Estimated by a model fitted to DFT

We ran ML-estimated r²SCAN+rVV10 on Fd-3m Bi2Ir2O7(100) on Fm-3m Pb(100) and found that its work of separation W_sep is 1.2 J m⁻².

When Pnma ThSe2(100) on Pm-3m RbCaF3(110) is calculated with ML-estimated r²SCAN+rVV10, the work of separation W_sep is 0.9 J m⁻².

When barium selenide (100) deposited on MgAl2C2 (10-11) is calculated with ML-estimated r²SCAN+rVV10, the work of separation W_sep is 0.6 J m⁻².

When P63/mmc Mg(0001) on Pmc21 AlGaN2(100) [wurtzite (11-20)] is calculated with ML-estimated r²SCAN+rVV10 (remark: this method failed a lab check: work of separation), the work of separation W_sep is 1.5 J m⁻².

When rhodium monotelluride (10-10) deposited on copper indium sulfide (110) is calculated with ML-estimated r²SCAN+rVV10 (remark: this method failed a lab check: work of separation), the work of separation W_sep is 0.8 J m⁻².

When the interface between nickel monoaluminide (110) and Pd-terminated PdCoO2 (0001) is calculated with ML-estimated r²SCAN+rVV10 (remark: this method has passed no lab check, and failed one on pairs that react), the work of separation W_sep is 4.8 J m⁻².

When P63/mmc Be(10-10) on Fm-3m Cu(100) is calculated with ML-estimated r²SCAN+rVV10, the work of separation W_sep is 3.5 J m⁻².

We ran ML-estimated r²SCAN+rVV10 on P6/mmm AlB2(10-11) on C2/m TaAs2(20-1) and found that its work of separation W_sep is 1.9 J m⁻².